These calculated values have been blurred a little, so none is exact

monoclinic HfO2 (P21/c), sulfur on the oxygen site beside an In_Hf substitution by approximate HSE06 (remark: In_Hf–S_O(+7) may not be converged; In_Hf–S_O(+5) can rearrange into a lower defect; In_Hf–S_O(+5) may not be converged; a level of In_Hf–S_O may be missing) → +7/+5 charge-state transition energy above the VBM 0.06 eV